Compound; Symmetry; Case; Method; Migration energy [eV]
BeP2; C2/c; Be migration by the vacancy mechanism, path: the easiest; ML-HSE06 on a learned potential's paths; 2.33
BaCuO2; Cmcm; O migration by the vacancy mechanism, charge: -2, path: the easiest; ML-r2SCAN on a learned potential's paths; 1.10
Ca2Lu4Mn5O18; #155; lutetium diffusing interstitially, ion charge: 3, path: the easiest; ML-HSE06 on a learned potential's paths; 1.96
Sc2Se3; #70; scandium diffusing interstitially, ion charge: 3, path: the easiest; ML-r2SCAN on a learned potential's paths; 2.08